Learned estimates of DFT results for materials that may not exist (not simulated directly):

* Y2Se2S in I4_1md: ML-r2SCAN+rVV10 and r2SCAN electron Frohlich coupling 1.45
* Sr2SiTe2S2 in P21/m: ML-r2SCAN+rVV10 and r2SCAN electron Frohlich coupling 1.72
* LiGaSiO4 in Pnma: ML-DFT-r2SCAN electron Frohlich coupling 1.96
* Al8SbAs7 in F-43m: ML-DFT-r2SCAN electron Frohlich coupling 0.190
* Rb2PbZrSe4 in C2/c: ML-r2SCAN+rVV10 and r2SCAN electron Frohlich coupling 2.90
* GaAlTe2 in P-6m2: ML-r2SCAN+rVV10 and r2SCAN electron Frohlich coupling 0.280
* Ag3TaSe3Te in R3m: ML-r2SCAN+rVV10 and r2SCAN electron Frohlich coupling 0.266
* NaI2VO6 in R3: ML-DFT-r2SCAN electron Frohlich coupling 5.4
* TlZr3O(PO4)(P2O7)2 in Cm: ML-DFT-r2SCAN electron Frohlich coupling 10.4
* β-HgB4O7: ML-DFT-r2SCAN electron Frohlich coupling 2.80
* Li2ZrN2 in P-3m1: ML-DFT-r2SCAN electron Frohlich coupling 1.55
* Pb3SbS4F3 in R3: ML-DFT-r2SCAN electron Frohlich coupling 3.30
* LaZn4GaO7 in P-1: ML-DFT-r2SCAN electron Frohlich coupling 1.57
* Na10Be4Si4O17 in P-43m: ML-DFT-r2SCAN electron Frohlich coupling 3.23
* Sr3Bi2Te2S4 in R-3m: ML-r2SCAN+rVV10 and r2SCAN electron Frohlich coupling 1.11
* CaH2 in P4_2/mnm: ML-DFT-r2SCAN electron Frohlich coupling 1.61